## PbTiO<sub>3</sub>/Sr<sub>0.5</sub>Pb<sub>0.5</sub>Sn<sub>0.5</sub>Ti<sub>0.5</sub>O<sub>3</sub> heterojunction (substrate: K<sub>0.5</sub>Ag<sub>0.5</sub>NbO<sub>3</sub>(001))
an ML model of a dielectric-dependent hybrid + SOC results
remark: this method failed a lab check
electron barrier from the first layer into the second: 1.1 eV

## Cs<sub>2</sub>LiScCl<sub>6</sub> [R-3m], at T = 300 K
ML-r2SCAN+rVV10 results
isotopically pure lattice thermal conductivity: 0.7 W/(m K)